Estimates, from a fitted model

For each compound: ML-estimated band gap [electronvolts]; ML-estimated Debye temperature [K]
Hg3AsSe2O2I (P63mc) 2.06 130
Rb₂La₂Sb₂S₉ 2.30 210
Cd0.03Hg2.97AsSe4Br 2.12 140
Fe(NCAg)₂ (C2/m, No. 12) 2.49 220
MgYb2C3O10 (P21/m) 3.96 450
BIO₄ (Pca2₁, No. 29) 4.12 320
V0.08Hf0.92H2S 1.70 390
BaLa₂Gd₂O₇ 5.08 360
Tb3Co5O12 1.49 510
KSn0.44Ge0.56Br3 2.46 140
Ba₀.₂Mg₀.₈SrPdO₃ 1.39 440
Rb4Ag9(SbO3)4 2.43 180
PrAgPb₂I₈ 2.30 110
Ge₀.₂Si₀.₈O₂ 7.33 520
Sb2HgS4 1.73 160
La₄Hf₂FeBi₂S₁₄ 0.89 250
Na₄Te₃HC₅N₅ 3.48 190
Mg₆SnSbBi₄ 0.12 180
Sm₂Ti₅P₆O₂₈ 3.31 540
Bi3SeS7 0.99 190
Ca6BN5 2.00 420
NaAlCu₂S₃ 2.65 300
CoCl0.8F1.2 4.63 300
Ca2Cr2Fe3MoO12 1.45 520